| Formula | Space group | Theory | Result |
|---|---|---|---|
| Ca$_{16}$CrNiAg$_4$ | P$\bar{4}$2$_1$m | ML-r²SCAN | intraband plasma frequency 2.00 eV |
| Pd$_5$CuSb | P4/mmm | ML-r²SCAN | intraband plasma frequency 5.37 eV |
| Sr$_3$Pd$_8$Sc | R3m | ML-r²SCAN | intraband plasma frequency 3.09 eV |
| Li$_2$MoTe$_3$ | Cm | ML-r²SCAN | intraband plasma frequency 1.01 eV |
| NpRh$_2$P$_2$ | I4/mmm | ML-r²SCAN | intraband plasma frequency 2.45 eV |
| Ba$_7$Pt$_4$Au | R$\bar{3}$m | ML-r²SCAN | intraband plasma frequency 2.39 eV |
| Pd$_6$GaO$_8$ | Fm$\bar{3}$m | ML-r²SCAN | intraband plasma frequency 1.31 eV |
| LaMg$_3$Al$_{12}$Au$_{36}$ | C2/m | ML-r²SCAN | intraband plasma frequency 4.55 eV |
| NbCuAg | Cmme | ML-r²SCAN | intraband plasma frequency 5.69 eV |
| Y$_4$SiSe$_3$ | Cmmm | ML-r2SCAN+rVV10 | intraband plasma frequency 4.18 eV |
| Ir$_2$Pt$_3$ | R$\bar{3}$m | ML-r²SCAN | intraband plasma frequency 7.37 eV |
| Cu$_2$AuSiS$_4$ | I$\bar{4}$2m | ML-r²SCAN | intraband plasma frequency 2.25 eV |
| BaHf$_3$CdTc$_2$Pd$_2$ | Cm | ML-r²SCAN | intraband plasma frequency 2.94 eV |
| Lu$_5$YN$_4$ | R$\bar{3}$m | ML-r²SCAN | r2SCAN plasma frequency 3.00 eV |
| CaSc2Zn4Si4 | Immm | ML-r²SCAN | intraband plasma frequency 3.13 eV |
| Y2HfAs3 | I4/mmm | ML-r²SCAN | intraband plasma frequency 4.28 eV |
| Mn$_8$Nb$_3$CuMo$_3$ | Cmcm | ML-r²SCAN | intraband plasma frequency 2.05 eV |
| Y$_3$Mg$_2$Sr$_3$Sn | Amm2 | ML-r²SCAN | intraband plasma frequency 1.84 eV |
| Y$_2$AuAl$_3$ | R$\bar{3}$m | ML-r2SCAN, from the Fermi surface | direction-averaged plasma frequency 4.59 eV |
| BaAu$_6$Cu$_6$ | Immm | ML-r²SCAN | intraband plasma frequency 4.99 eV |
| BaZn$_5$Ge$_2$ | P2$_1$/m | ML-r²SCAN | intraband plasma frequency 2.97 eV |
| Sr3La22Mg20Co8Rh4 | R3 | ML-r²SCAN | intraband plasma frequency 1.52 eV |
| Zn8Co3Mo16Ir21 | Pmmm | ML-r²SCAN | intraband plasma frequency 3.50 eV |
| LaZrTa$_2$Nb$_6$ | Cmcm | ML-r²SCAN | r2SCAN plasma frequency 4.26 eV |